ML estimates for real and hypothetical materials

With ML-DFT (PBEsol), we obtain for Zn2TiO4 (P4122) a Young's modulus of 169 GPa.